Estimates, from a fitted model

ML-estimated fundamental band gap [eV]:
La2Ga0.3201Al0.0099SbS5 1.88
Y2HfSe5 0.91
Cr2Ag3Zn2Sb3S11 1.34
Sr(NiN)2 0.66
FeSn2(CO)6 (#147) 3.25
potassium copper iodide K2CuI4 1.75
Y1.83Sn0.17O3 5.52
tantalum indium selenide TaIn2Se4 0.80
CsPO(OH)4 6.87
K2PdBr6 1.60
tin boride SnB 0.92
H4CN1.8S0.2O 5.27
Pt0.97S1.9Se0.1 0.90
NaPSe2 2.07
Ti0.9Ge0.1O2 3.23
zinc magnesium fluoride Zn0.8Mg0.2F2 8.20
B2W3O12 3.52
Cu2.7Pb0.3Bi6S10I 0.75
BiI0.16Cl0.84 (#12) 0.51
Cs4Sb5Br3O8 3.23
CaSiSb2 0.87
As1.97Fe0.03S3 (#2) 2.18
indium vanadium cobalt chloride In2VCoCl6 1.82
K4Zn4Si19 1.05
Sr2Zn7Sb6 0.10
TlBiSeS0.9O0.1 0.29
praseodymium yttrium zirconium oxide Pr1.3Y0.7Zr2O7 4.79
Zn2B2O5 4.37
Sr2Ni0.89Zn0.11TeO6 (#12) 3.89
KYbZnS3 2.47
MnPTe0.03S2.97 2.92
gallium cobalt nitride Ga0.9Co0.1N 2.89